# ML estimates for materials that may not exist

[ML-r2SCAN with HSE06's shift] amorphous Ti28.8Sc5.5O65.8 (remark: a learned potential made the glass; this method failed a lab check): estimated optical gap E_opt from Tauc extrapolation = 4.07 eV
[ML-r2SCAN meta-GGA] Ba6Zn2In in No. 71: shear modulus = 7.9 GPa
[ML-r2SCAN meta-GGA] NiSiO3 in P21/c: B0 = 137 GPa
[ML-r2SCAN meta-GGA] La5In5Si in No. 187: shear modulus = 27.1 GPa
[ML-r2SCAN with HSE06 band edges] Cu2CdSiTe2S2 in No. 42, point defect P(Si) (remark: further charges may be stable): charge-state transition level (+/0) referenced to the VBM = 0.78 eV
[ML-r2SCAN meta-GGA] LaAu2GaZn in Cmmm, (110) surface: work function = 3.56 eV
[ML-r2SCAN+rVV10] InAs(110) on InSe(0001) [P-6m2] (remark: this method failed a lab check): interfacial work of separation = 0.22 J m⁻²
[an ML model of a learned potential] amorphous Si–Ti–O–N (32.8 at.% Si, 3.6 at.% Ti, 45.2 at.% O and 18.4 at.% N): mass density ρm = 2.59 g/cm3
[ML-r2SCAN meta-GGA] SrCdSc2S5 in No. 140: estimated bandgap = 1.28 eV
[ML-r2SCAN meta-GGA] La2Sc4Cu3N6 (11-20) surface in No. 160: surface energy per unit area = 1.24 J m⁻²
[ML-HSE06+SOC] InAlAs (25% In)/Al0.375Ga0.625As0.625Sb0.375 interface on InP(001) (remark: this method failed a lab check): Ec(Al0.375Ga0.625As0.625Sb0.375) - Ec(In0.25Al0.75As) = -0.05 eV
[ML-r2SCAN with HSE06 band edges] ZrGa on CdS(000-1) (remark: this method failed a lab check): Schottky barrier to the conduction band = 0.34 eV